ML estimates.

- hexagonal Ge3O14SnTa4 [No. 176]: ML-r²SCAN static εr 32
- triclinic HgMgTe2 [No. 1]: ML-r²SCAN Tr(κL)/3 of the isotopically pure material at 300 K (BTE, r2SCAN functional) 0.7 W/mK
- tetragonal Ge4Si5Sn [No. 82], temperature: 300: ML-r²SCAN Tr(κL)/3 of the isotopically pure material at 300 K (BTE, r2SCAN functional) 54 W/mK
- Ag2PS3 [P212121]: ML-r2SCAN+rVV10 electron effective mass 0.9 m0
- MnGaSi [I4mm], interstitial H: an ML model of the study of a defect (r2SCAN, against HSE06's band edges) (remark: further charges may be stable) defect formation energy E_f (EF at midgap, most favorable chemical potentials) 1.7 eV
- PdPbGe [P213], (110) surface: ML-PBEsol surface energy per unit area 0.7 J/m²
- Y3ScPa4C8 [P3m1], (01-11) surface: ML-r²SCAN surface energy per unit area 1.3 J/m²
- Rh3Te2/6H-SiC(000-1) interface: ML-r2SCAN with HSE06 band edges (remark: this method failed a lab check) electron injection barrier 1.1 eV
- triclinic C38H30Ge2O2Pt [No. 2]: ML-HSE06 estimated bandgap 3.2 eV
- monoclinic Co3NiSn6Te6(10-1) [No. 8]: ML-r²SCAN surface energy per unit area 0.6 J/m²
- monoclinic B4Ta3V [No. 6]: ML-r²SCAN estimated bandgap 0.0 eV
- bilayer ThSe3: ML-r2SCAN+rVV10 (remark: this method failed a lab check) interfacial work of separation 0.28 J/m²
- orthorhombic Hf2IrMg5Si6W2(110) [No. 63]: ML-r²SCAN work function 3.9 eV
- monoclinic AsCsSiTe [No. 15]: ML-HSE06+D3 estimated bandgap 2.0 eV
- tetragonal CaCdTe4Zn2 [No. 82]: ML-r²SCAN high-frequency dielectric constant ε∞ (r2SCAN) 6.6
- Sr0.5Ca0.5SnO3/SrHfO3 interface, strained to LaInO3 (001): an ML model of a dielectric-dependent hybrid + spin-orbit coupling (remark: this method failed a lab check) CBM of SrHfO3 relative to Sr0.5Ca0.5SnO3 2.4 eV